Machine-learning estimates, not calculations

alpha-quartz SiO2 in P3221, Na on Si's site next to Sn on Si's site by ML-HSE06 → binding energy (positive if they attract) (Na_Si(+1) + Sn_Si(0) → Na_Si–Sn_Si(+1)) 0.95 eV
ferroelectric orthorhombic HfO2, pair made of a Sc substitutional on Hf and a Br substitutional on O by ML-predicted HSE06 (remark: shallow levels aren't counted) → transition level above valence band (0/-2) 5.41 eV